Compound	Symmetry	Functional	Energy of formation [eV per atom]
BeTi$_6$Cs$_2$P$_4$O$_{22}$	P2$_1$/c, monoclinic	ML-r2SCAN+U	-2.96
Mo$_2$Sc$_2$C$_3$	C2/m, monoclinic	ML-r2SCAN meta-GGA	-0.50
In15Sn18Bi18S8	P-4m2	ML-r2SCAN+rVV10	-0.14
triclinic Y14H9ClAl2O2S	No. 2	ML-r2SCAN+rVV10	-1.14